Task: estimate the ML-r2SCAN result for BaSrV4N8 (P-31m).
Answer: hole mass 1.9 m_e

Task: estimate the ML model of a dielectric-dependent hybrid + SOC result for the β-Al0.5In0.25Ga1.25O3/β-Al0.75Ga1.25O3 interface, strained to β-AlIn0.25Ga0.75O3 (010) (remark: this method failed a lab check).
Answer: electron barrier from the first layer into the second 0.6 eV

Q: What does ML-r²SCAN+rVV10 with HSE06 band edges give for Ca(Mg) in Mg3SeTe2 (Cc, #9) (in the growth that favours it most) (remark: further charges may be stable)?
A: The formation energy with Fermi level in mid gap is 0.7 eV.

Q: What does ML-HSE06 give for O12Rb2RhTe3 (R-3m, #166)?
A: The predicted band gap is 1.7 eV.

Task: estimate the ML model of a dielectric-dependent hybrid + SOC result for the LaScO3/K0.5Na0.5Ta0.25Nb0.75O3 interface, strained to BaSnO3 (001) (remark: this method failed a lab check).
Answer: hole barrier from the first layer into the second -0.3 eV

Task: estimate the ML-HSE06 result for Gd(In) in AlAs2In (I-42d, #122) (remark: further charges may be stable; 4f levels left out).
Answer: transition level above valence band (+1/0) 0.0 eV

Q: What does ML-HSE06 give for Fr2KInF6 (Fm-3m)?
A: The predicted band gap is 7.5 eV.

Task: estimate the ML-r²SCAN+U on a learned potential's paths result for interstitial Cr diffusion in CrO7P2Sr (P2_1/c, #14) (ion charge: 2, path: the easiest).
Answer: migration barrier 1.5 eV

Task: estimate the ML-r2SCAN result for sodium lutetium fluoride (NaLuF4) (P31m, #157).
Answer: electron effective mass 0.6 electron masses

Task: estimate the ML-r²SCAN+rVV10 with HSE06 band edges result for As(Sb) in Al8As11In4Sb (Immm, #71) (in the growth that favours it most) (remark: further charges may be stable).
Answer: formation energy with Fermi level in mid gap -0.1 eV

Task: estimate the ML-r²SCAN+U+rVV10 result for Cl6MnSn2 (C2/m, #12).
Answer: hole mass 2.0 m_e

Q: What does ML-HSE06 give for N(i) in lanthanum oxynitrate (LaO(NO3)) (R32, #155) (remark: further charges may be stable)?
A: The transition level above valence band (0/-1) is 2.8 eV.

Q: What does ML-r²SCAN+rVV10 give for Mn and Te on each other's sites in MnTe2 (I-42d) (charge: 0)?
A: The energy to exchange two nearby atoms is 2.7 eV.

Q: What does ML-RPBE give for AgPd6Zr(100) (P4/mmm, #123)?
A: The adsorption energy of H by RPBE is -0.4 eV.

Q: What does ML-HSE06 + SOC give for In0.375Ga0.625As/In0.75Ga0.25As on InP(001) (remark: this method failed a lab check)?
A: The hole barrier from the first layer into the second is 0.0 eV.

Q: What does ML-r²SCAN+D3 give for amorphous Si16Ge11Ga7Te41S25 (remark: a learned potential made the glass)?
A: The predicted gap without tail states is 1.3 eV.

Task: estimate the ML-r2SCAN result for Ba5Ge6La5 (Amm2, #38).
Answer: predicted band gap 0.0 eV

Task: estimate the ML-r2SCAN result for La4N2Se3 (C2/m, #12).
Answer: electronic permittivity 6.5

Task: estimate the ML-r²SCAN+rVV10 with HSE06 band edges result for TiN (001) on a thortveitite-type Y2Si2O7 (110) substrate.
Answer: electron barrier 1.7 eV

Q: What does ML-HSE06 + SOC give for the In0.3125Ga0.6875Sb/InAs0.4375P0.5625 interface, strained to InAs0.9375Sb0.0625 (001) (remark: this method failed a lab check)?
A: The hole barrier from the first layer into the second is 0.8 eV.

Task: estimate the ML-HSE06 result for MgO7P2Sn (P-1, #2).
Answer: electronic permittivity 3.0

Task: estimate the ML-HSE06 result for Ge2MgSc6Se14 (P3, #143).
Answer: predicted band gap 1.9 eV

Q: What does ML-r2SCAN give for RuPdPt2 (P4/mmm)?
A: The predicted band gap is 0.0 eV.

Q: What does ML-r²SCAN+rVV10 give for amorphous titanium tellurium oxide (Te/(Ti+Te) = 0.11) (remark: a learned potential made the glass)?
A: The formation energy is -3.0 eV/atom.